Estimates for ideal, clean interfaces

Crystal & Method & Remark & Work of separation [J/m²] \\
\hline
P4/mmm FePt(001) on Pm-3m CsCl(100) & ML-estimated r²SCAN+rVV10 & this method failed a lab check: work of separation & 0.74 \\
hexagonal Ti$_{5}$Si$_{3}$(10$\bar{1}$1)/orthorhombic V$_{6}$Si$_{5}$(011) & ML-estimated r²SCAN+rVV10 & - & 4.07 \\
R-3c Ni3C(01-12) on I4/mmm In(110) & ML-estimated r²SCAN+rVV10 & - & 2.98 \\
P6/mmm YGa2(0001) on Fm-3m NdSe(100) & ML-estimated r²SCAN+rVV10 & - & 1.56 \\
Pnma PbBr2(001) on R-3m BaGeF6(11-20) & ML-estimated r²SCAN+rVV10 & - & 0.25 \\
L12 VRh$_{3}$(111)/rhombohedral InSe(0001) & ML-estimated r²SCAN+rVV10 & this method failed a lab check: work of separation & 1.25 \\
P42/mnm MnO2(101) on P-3c1 Mg4Nb2O9(0001) & ML-estimated r²SCAN+rVV10 & - & 1.2 \\
L12 NbRh$_{3}$(100)/cubic SrZrO$_{3}$(100) & ML-estimated r²SCAN+rVV10 & this method failed a lab check: work of separation & 1.93 \\
Pm-3m PbTiO3(100) on Pmc21 InGaN2(010) [wurtzite (10-10)] & ML-estimated r²SCAN+rVV10 & - & 1.49 \\
cubic BeS(111)A/hexagonal WSe$_{2}$(0001) & ML-estimated r²SCAN+rVV10 & - & 0.45 \\
L21 Co$_{2}$FeAl(111)/tetragonal Ti$_{4}$O$_{5}$(100) & ML-estimated r²SCAN+rVV10 & - & 4.22 \\
hexagonal ScTe(10$\bar{1}$0)/trigonal HfTe$_{2}$(0001) & ML-estimated r²SCAN+rVV10 & - & 0.22 \\